Estimates from a network trained on simulations for real and hypothetical materials:

We ran ML-r²SCAN on amorphous SiTaOx (Si:Ta = 95:5) (remark: a learned potential made the glass) and found that its static relative permittivity is 4.1. When amorphous Fe39Ge35Si16Zn10 oxynitride with 34% N is calculated with ML-r²SCAN (remark: a learned potential made the glass), the static relative permittivity is 11. We ran ML-r²SCAN on amorphous Te₀.₄₁Zr₀.₃₆Sc₀.₂₃Ox (remark: a learned potential made the glass) and found that its static relative permittivity is 19. When amorphous In-Sn-O (cation ratio In:Sn = 86:14) is calculated with ML-r²SCAN (remark: a learned potential made the glass), the static relative permittivity is 16. We ran ML-r²SCAN on amorphous Ge–As–Te–Se (39 at.% Ge, 24 at.% As, 23 at.% Te and 14 at.% Se) (remark: a learned potential made the glass) and found that its static relative permittivity is 22. We ran ML-r²SCAN on amorphous Te₀.₅₆Nb₀.₄Si₀.₀₄Ox (remark: a learned potential made the glass) and found that its static relative permittivity is 24. When amorphous Ge71N11Mg18 at 2.330 g/cm³ is calculated with ML-r²SCAN (remark: a learned potential made the glass), the static relative permittivity is 20. We ran ML-r²SCAN on amorphous Nb76Zr24 oxide (remark: a learned potential made the glass) and found that its static relative permittivity is 23. We ran ML-r²SCAN on amorphous As44S21Se35 (remark: a learned potential made the glass) and found that its static relative permittivity is 10. When amorphous Ni46Zr31B23 oxynitride with 40% N is calculated with ML-r²SCAN (remark: a learned potential made the glass), the static relative permittivity is 17. We ran ML-r²SCAN on amorphous Si31Ti28P21Al20 oxide (remark: a learned potential made the glass) and found that its static relative permittivity is 7.1. We ran ML-r²SCAN on amorphous boron yttrium aluminum oxide (Y/(B+Y+Al) = 0.35, Al/(B+Y+Al) = 0.14) (remark: a learned potential made the glass) and found that its static relative permittivity is 10. When amorphous In53Ge21Zn14Ta12 oxide is calculated with ML-r²SCAN (remark: a learned potential made the glass), the static relative permittivity is 15. When amorphous Ge–Te–S (43 at.% Ge, 38 at.% Te and 19 at.% S) is calculated with ML-r²SCAN (remark: a learned potential made the glass), the static relative permittivity is 22. When amorphous Ta36Ni32La32 oxynitride with 6% N is calculated with ML-r²SCAN (remark: a learned potential made the glass), the static relative permittivity is 20. We ran ML-r²SCAN on amorphous Al₀.₆Ti₀.₂Ge₀.₂Ox (remark: a learned potential made the glass) and found that its static relative permittivity is 11.